Estimates, from a fitted model

Columns: ML-estimated incompressibility [gigapascals]; ML-estimated volume per atom [Å³ per atom]; ML-estimated thermal conductivity λ [W/(m K)]; ML-estimated hardness [GPa]
CaGa3F11 54 12.8 2.71 3.68
Ag2GeO3 79 14.3 1.15 3.07
HgAsS 27 23 1.20 0.89
CsPr0.8La0.2S2 40 32 1.15 1.95
Cs0.96Tl0.04I 12 49 0.74 0.192
Cd3As1.99Te0.01 55 25 1.63 1.62
Sc0.9Hf0.3F3.1 76 14.2 2.90 6.0
KFeP (space group Pnma) 34 22 6.1 2.95